Formula	Space group	System	Method	Remark	Result
orthorhombic CrDy3S6	Pnnm, #58	Dy_Cr + Cr_Dy antisite pair, charge: 0	ML-r²SCAN	-	energy to exchange two nearby atoms 2.32 eV
CaGa(NO)(CN)5·4H2O	P-1	-	ML-r2SCAN+rVV10	-	bulk modulus 26.5 GPa
O impurity in Al at T = 900 K	-	-	ML-r²SCAN	-	free energy of segregation to grain boundaries -0.29 eV
hexagonal Yb4OCl6	P6_3mc, #186	-	ML-HSE06	-	electronic permittivity 3.62
ScPd3/Ga2AsP(001)	-	-	ML-r²SCAN	-	interface energy 0.38 J/m²
film of P-3m1 CaO2H2(0001) on P-3m1 HfS2(0001)	-	-	ML-r2SCAN+rVV10 with HSE06 band edges	-	valence offset (film less substrate) 0.56 eV
rhombohedral Bi2GeTe4	R3m, #160	-	ML-r2SCAN and r2SCAN+rVV10	-	static permittivity 88
monoclinic OsCdCl6	C2/m, #12	-	ML-r2SCAN+rVV10	-	hole mass 3.4 m_e
ML MoS2 on an As(0001) electrode	-	-	ML-r2SCAN+rVV10 with HSE06 band edges	this method failed a lab check	electron barrier 0.28 eV
rhombohedral LiPF6	R-3, #148	-	ML-r²SCAN	-	electronic permittivity 1.90
tetragonal NaScCr2O8	I4/mmm, #139	-	ML-r²SCAN	-	shear modulus 32.5 GPa
monoclinic Sn2CaO5	Cm, #8	-	ML-HSE06	without LO-TO splitting	top optical phonon 748 cm⁻¹